Predictions of a model fitted to DFT:

[ML-r2SCAN] PtAu15 (space group P-6m2): reflectivity at the dip = 49 %
[ML-r2SCAN] Ca3Ga12Pd4 (space group P63/mmc): reflectivity at the dip = 58 %
[ML-r2SCAN] Al7AuLa2 (space group P-4m2): reflectivity at the dip = 57 %
[ML-r2SCAN] Pd4Ir5Mn (space group P4/mmm): reflectivity at the dip = 68 %
[ML-r2SCAN] GeSbTe2V4 (space group P2/m): reflectivity at the dip = 41 %
[ML-r2SCAN] AgCa5Cu4 (space group P4/mmm): reflectivity at the dip = 49 %
[ML-r2SCAN] Ag9Cu4Ga6Ge2In3Y12 (space group P4mm): reflectivity at the dip = 47 %
[ML-r2SCAN] As5GeSc6 (space group C2/m): reflectivity at the dip = 36 %
[ML-r2SCAN] Co3Np5 (space group I4/mmm): reflectivity at the dip = 58 %
[ML-r2SCAN] Bi2CuMgSr (space group P4/nmm): reflectivity at the dip = 37 %
[ML-r2SCAN] Co7Sb (space group Fm-3m): reflectivity at the dip = 53 %
[ML-r2SCAN+rVV10] CoCuSe2 (space group R3m): reflectivity at the dip = 35 %
[ML-r2SCAN] CuInPdSc (space group F-43m): reflectivity at the dip = 28 %
[ML-r2SCAN] Ge2La (space group Cmcm): reflectivity at the dip = 43 %
[ML-r2SCAN] Ga2Mo (space group Cmcm): reflectivity at the dip = 43 %
[ML-r2SCAN] AgGa4In3Sr2 (space group P-4m2): reflectivity at the dip = 56 %
[ML-r2SCAN] CaGa4In8 (space group I4/mmm): reflectivity at the dip = 79 %
[ML-r2SCAN] Cu2Mg2Mn3Ni2 (space group P-3m1): reflectivity at the dip = 48 %
[ML-r2SCAN] In4La3RhSb4ScSi3 (space group P-6m2): reflectivity at the dip = 49 %
[ML-r2SCAN] InRh2Sn (space group R-3): reflectivity at the dip = 42 %
[ML-r2SCAN] Al24Ca3Ir8Rh4 (space group Cmm2): reflectivity at the dip = 39 %
[ML-r2SCAN] Al8Ga2Ni3Si5 (space group C2/c): reflectivity at the dip = 58 %
[ML-r2SCAN] La6PdRu (space group I4/mmm): reflectivity at the dip = 56 %
[ML-r2SCAN] GaPtTaZn (space group F-43m): reflectivity at the dip = 48 %
[ML-r2SCAN] TaTi2Zr (space group P4/mmm): reflectivity at the dip = 45 %
[ML-r2SCAN] Pt2SnY (space group I4/mmm): reflectivity at the dip = 39 %
[ML-r2SCAN+rVV10] Ti2Ni-type Mg2Pd: reflectivity at the dip = 54 %
[ML-r2SCAN] AsCo4Ta (space group Pmma): reflectivity at the dip = 51 %
[ML-r2SCAN] AsMoTi2 (space group P4/mmm): reflectivity at the dip = 52 %
[ML-r2SCAN] Y2MgZn4Si3 (space group P-4m2): reflectivity at the dip = 51 %
[ML-r2SCAN] Ca2MgNNi (space group P4/mmm): reflectivity at the dip = 44 %
[ML-r2SCAN] Fe4Pd3PtTi8 (space group R-3m): reflectivity at the dip = 47 %